| formula | space group | method | r2SCAN gap without the coupling [eV] |
|---|---|---|---|
| BeGeLi2Se4 | Pmn21, orthorhombic | ML-r2SCAN | 2.0 |
| Al3CaInO7 | Cmm2, orthorhombic | ML-r2SCAN | 4.0 |
| CdC4HO4N3·2H2O | P21/c | ML-r2SCAN | 3.9 |
| OS3Se10Y4Zr3 | P1, triclinic | ML-r2SCAN | 0.8 |
| Bi2As2H18C13O3 | P1 | ML-r2SCAN | 2.9 |
| LaSe6Y3 | P21/m, monoclinic | ML-r2SCAN | 1.0 |
| C13H10BrN3O | P-1, triclinic | ML-r2SCAN | 2.8 |
| CrNa4O5 | C2/c, monoclinic | ML-r2SCAN | 1.4 |
| As4Hg7I6Sn | P213, cubic | ML-r2SCAN | 1.3 |
| B2CsO6Ta | Pmn21, orthorhombic | ML-r2SCAN | 4.0 |
| C18H17Cl2NO5 | P1, triclinic | ML-r2SCAN | 2.8 |
| C7H3Br2N | C2/m, monoclinic | ML-r2SCAN | 3.4 |
| Ca10O24P6Se | P-3, trigonal | ML-r2SCAN | 4.3 |
| Al6S17Sn5 | P42/nmc, tetragonal | ML-r2SCAN | 1.3 |
| ClTeY | P4/nmm, tetragonal | ML-r2SCAN | 0.8 |
| AlLiTe4Zn2 | P2/m, monoclinic | ML-r2SCAN | 0.8 |